3C-SiC(110) contacted by YB₁₂ by ML-r²SCAN with HSE06 band edges (remark: this method failed a lab check) -> n-type SBH 0.67 eV
hexagonal ScNi₂Ge (scandium nickel germanide) (P6₃/mmc, hexagonal) by ML-r2SCAN -> predicted band gap 0.00 eV
junction between Ge₀.₃₇₅Si₀.₆₂₅ and Ge₀.₅₃₁₂₅Si₀.₄₆₈₇₅ (substrate: GaAs(001)) by ML-HSE06+SOC (remark: this method failed a lab check) -> hole barrier from the first layer into the second layer -0.08 eV
hexagonal BaPdN (barium palladium nitride) (P6₃/mmc, hexagonal), (101̄0) facet by ML-r2SCAN -> DFT-r2SCAN adsorption energy of atomic nitrogen 0.76 eV
tetragonal Ra₁₆As₅C₅Se₂ (I4/mmm, tetragonal) by ML-r²SCAN+rVV10 -> G 16.1 GPa
C7H5Br2FMo2O3 (P-1) by ML-r²SCAN+rVV10 -> effective mass of a hole (m*h) 14.0 m0
CaSr4O5 (C2/m), neutral Sr vacancy, Sr-rich by ML-r2SCAN -> ΔEf 8.10 eV
tetragonal Ga₂SiS₅ (P4₂/m, tetragonal), neutral v_S defect, S-rich by ML-r²SCAN+rVV10 -> ΔEf 1.86 eV